trigonal Rb2NaGaO3 (P321, trigonal) | ML-r2SCAN | largest clamped film e31f: 0.132 C/m²
hexagonal Gd3BeAlS7 (P63, hexagonal) | ML-r²SCAN and HSE06 | largest clamped film e31f: 0.43 C/m²
trigonal MgHg4S5 (P3m1, trigonal) | ML-r2SCAN | largest clamped film e31f: 0.69 C/m²
orthorhombic GeReO4Cl (Pmn21, orthorhombic) | ML-r2SCAN | largest clamped film e31f: 0.306 C/m²